# Surrogate-model predictions for known or invented materials (not first-principles results)

Formula, Space group, Case, Functional, Remark, Result
Ni3Zn2Si2, Pmma, -, ML-r2SCAN, -, reflectance R(λ_dip) 41.0 %
Cs2BiAcS4, P2/m, -, ML-r2SCAN, -, energy separation ΔE to the next valence band 0.467 eV
RbSrScF6, P312, -, ML-r2SCAN, -, cell volume per atom 20.3 Å³/atom
NaLaHfIr4Pd7, F-43m, -, ML-r2SCAN, -, μ_0M_s 0.042 T
SrBeF4, P2_1/c, at 300 K, ML-r2SCAN, -, median phonon group velocity (heat-carrying modes) 2.26 km s⁻¹
Lu2Hf6Zn12Fe3, Immm, -, ML-r2SCAN, -, ρλ 26.7 ×10⁻¹⁶ Ω m²
BaTiInC, P4mm, -, ML-r2SCAN+rVV10, "probably metallic, and in good metals electrons carry most of the heat", lower limit of lattice thermal conductivity 0.617 W m-1 K-1
amorphous Sn45Ba33In16Ge6 oxide, -, -, ML-r2SCAN with HSE06's shift, a learned potential made the glass; this method failed a lab check, real part of the refractive index at 633 nm 1.961
Cs2SnCl6, Fm-3m, -, ML-r2SCAN+rVV10 shifted to the HSE06 gap, -, direct absorption coefficient at 589 nm 0.0 per μm
film of cubic germanium telluride (100) on titanium diboride (10-12), -, -, ML-r2SCAN+rVV10, -, shortest nearest-neighbour distance across the interface 2.22 angstrom
CaO2, P42/mnm, -, ML-r2SCAN, -, specific heat at constant volume at 298 K 0.836 J/(g K)
Hf14Cu2Se7S, Pm, -, ML-r2SCAN, -, interband imaginary permittivity ε″ at 0.5 eV 44.8